Values estimated by a neural network (not first-principles results).

Dy15Ga15Os4Ru6 [C2/c] by ML-r2SCAN -> reflectivity at 550 nm 50 %
Mn4Zn3In4Pt4 [Fmm2] by ML-r2SCAN -> reflectivity at 550 nm 55 %
ZnRhGa [P6_3/mmc] by ML-r2SCAN -> reflectivity at 550 nm 50 %
Ni2IrAu [P4/mmm] by ML-r2SCAN -> reflectivity at 550 nm 71 %
Nb2MgAu2Ga3 [Cm] by ML-r2SCAN -> reflectivity at 550 nm 49 %
SrIr3Ge2 [P6/mmm] by ML-r2SCAN -> reflectivity at 550 nm 61 %
Y18Sc13Ga2Co3Ru3 [R-3] by ML-r2SCAN -> reflectivity at 550 nm 52 %
RuGa2In3 [P4/mmm] by ML-r2SCAN -> reflectivity at 550 nm 61 %